Estimated by a model fitted to DFT

SiC (space group F-43m), Ni migration by the interstitial mechanism, 3C, charge +2 by ML-r2SCAN => migration barrier 2.8 eV
monoclinic hafnia, Lu–Fe complex (Lu_Hf–Fe_i) by ML-HSE06 => complex binding energy for Lu_Hf′ + Fe_i× -> (Lu_Hf-Fe_i)′ (energy released on pairing) 0.16 eV